However they are worded, all statements below give machine-learned estimates of the named method's results, not calculations or measurements. Some random noise has been added.

The short answer is that the ML-r2SCAN film-substrate work of separation (including relaxation, with the impurity remaining on the surface where it is more stable) for Ir(001) on antifluorite-type Na2O(111) with 1.2e15 H atoms per square centimetre where the two meet (remark: not checked against measurements) is 0.6 J/m².
For Cu(001) on W2C(111) (ζ-Fe2N structure) with a sheet density of 8.2e14 H atoms per cm² between them (remark: not checked against measurements), we find the ML-r2SCAN work of separation to be 2.22 J/m2.
Evaluating the relaxed work of adhesion for AgMg(110) on orthorhombic perovskite-type LaScO3(100) with C at a coverage of 1/3 ML where the two meet (remark: this method failed a lab check: a work of adhesion's change between two substrates) with ML-r2SCAN+rVV10 gives 1.1 J/m2.
Using ML-r2SCAN, we find that the impurity-modified work of separation for the CuAu(101)/anti-CdI2-type Ta2C(01-11) boundary decorated with Cl at a coverage of 0.88 ML (remark: not checked against measurements) is 1.4 J/m2.
For Al3Sc(111) on fluorite-type CaF2(111) with 2.2 O atoms per square nanometre where the two meet (remark: not checked against measurements), the ML-r2SCAN work of adhesion (energy per area to part the interface into relaxed surfaces, leaving the impurity where the energy is lower) is about 0.40 J/m2.
Method: ML-r2SCAN+rVV10; property: work of separation (relaxed separated slabs minus the joined interface, per unit area, with the impurity on its preferred side); structure: Os(0001) on Pt-ended PtCoO2(0001) (delafossite structure) with P at a dose of 8.3e14 cm^-2 between them (remark: this method has passed no lab check, and failed one on pairs that react); value: 3.91 J/m2.
The predicted relaxed work of separation (cost per unit area of detaching the film, with the impurity on the more favourable face) for a layer of Ir(001) on a substrate of lithium niobate-type LiTaO3(10-10) with B at 0.35 monolayer coverage sandwiched between them (remark: this method failed a lab check: a work of adhesion's change between two substrates), using ML-r2SCAN+rVV10, is about 1.3 J/m2.
Modelling Ru(0001) on YVO4(110) (zircon structure) with 6.3 atoms/nm² of H trapped beneath the film (remark: not checked against measurements) with ML-r2SCAN, one finds that the relaxed work of separation (impurity left on the energetically preferred surface) is about 0.5 J/m2.
Question: For the Cr(110)/rock salt-type NbN(110) junction incorporating 10.4 H atoms per square nanometre (remark: not checked against measurements), what is the separation energy per unit area (after relaxation, impurity kept on the side that minimizes the energy) in ML-r2SCAN? Answer: 2.6 J/m2.
Method: ML-r2SCAN; property: film-substrate work of separation (including relaxation, with the impurity remaining on the surface where it is more stable); structure: an interface holding F at 1/3 monolayer coverage between Cu(001) and ZrO2-ended cubic perovskite-type BaZrO3(001) (remark: not checked against measurements); value: 0.6 J/m².
The ML-r2SCAN value of the relaxed work of separation for tetragonal zirconia-type HfO2(001) coated with In(101), with N impurities at 2.9e14 cm⁻² at the boundary (remark: not checked against measurements) is 0.6 J/m².
Note on C-ended tungsten carbide-type WC(0001) covered first with an amount of Mg equivalent to 1/2 ML and then with Cu(001) (remark: this method has passed no lab check, and failed one on pairs that react): film-substrate work of separation (including relaxation, with the impurity remaining on the surface where it is more stable) with ML-r2SCAN+rVV10 is 2.4 J/m2.
The relaxed film-substrate work of separation obtained with ML-r2SCAN for the interface between TiN(001) and α-MoB-type WB(112) containing Cl at a coverage of 0.56 ML (remark: not checked against measurements) is 1.3 J/m2.
According to ML-r2SCAN+rVV10, the work of separation for the Mo(110)/Ta3N5(110) (pseudobrookite structure) interface with S at a coverage of 3/4 ML (remark: this method failed its lab check) equals 0.50 J/m2.
The ML-r2SCAN data give the relaxed separation energy per unit area for Au(111) on Pt-ended delafossite-type PtCoO2(0001) with B at a coverage of 3/4 ML where the two meet (remark: not checked against measurements) as about 1.7 J/m².
For Cu(001) bonded to Sr-ended SrMoO3(001) (cubic perovskite structure) with S at an areal density of 14.0 nm^-2 in between (remark: not checked against measurements), we find the ML-r2SCAN work of separation after relaxation to be about 1.2 J/m2.
